Estimates for ideal, clean interfaces

compound & method & remark & work of separation [J/m²] \\
\hline
W(100) (Im3̄m)/cubic NiSi₂(111) junction & ML-predicted r2SCAN+rVV10 & - & 4.8 \\
orthorhombic SrRuO₃(100)/orthorhombic CaAg(001) junction & ML-predicted r2SCAN+rVV10 & - & 2.74 \\
GaSe(0001) (P6̄m2)/tetragonal BiOCl(001) junction & ML-predicted r2SCAN+rVV10 & - & 0.19 \\
I4/mcm Cr5B3(001) on Pm-3m Ba3SnO(100) & ML-predicted r2SCAN+rVV10 & - & 2.26 \\
cubic PtIn₂(111)/hexagonal NbAu₂(112̄0) junction & ML-predicted r2SCAN+rVV10 & - & 2.38 \\
monoclinic ZrTe₃(001)/tetragonal AuBr(001) junction & ML-predicted r2SCAN+rVV10 & this method failed a lab check: work of separation & 0.22 \\
Fm-3m La(100) on Pm-3m TbZn(100) & ML-predicted r2SCAN+rVV10 & - & 2.2 \\
monoclinic Cu₂SiSe₃(010)/hexagonal YSF(101̄0) junction & ML-predicted r2SCAN+rVV10 & - & 0.79 \\
cubic Co₂FeSi(110)/cubic CuAu₃(110) junction & ML-predicted r2SCAN+rVV10 & - & 3.12 \\
cubic LiCl(100)/cubic HoN(100) junction & ML-predicted r2SCAN+rVV10 & - & 0.88 \\
tetragonal CoPt(001)/rhombohedral Bi₂GeTe₄(0001) junction & ML-predicted r2SCAN+rVV10 & this method failed a lab check: work of separation & 2.05 \\
TaN(101̄0) (P6̄2m)/cubic LiZnP(110) junction & ML-predicted r2SCAN+rVV10 & this method failed a lab check: work of separation & 1.87 \\
TaN(101̄0) (P6̄m2)/hexagonal MgB₂(101̄1) junction & ML-predicted r2SCAN+rVV10 & - & 2.37 \\
orthorhombic PtGeSe(010)/cubic Li₃NbO₄(100) junction & ML-predicted r2SCAN+rVV10 & - & 0.4 \\
hexagonal Ta₅N₆(0001)/hexagonal La(0001) junction & ML-predicted r2SCAN+rVV10 & - & 2.47 \\
Im-3m Li(100) on P63/mmc PtSb(10-10) & ML-predicted r2SCAN+rVV10 & - & 2.19 \\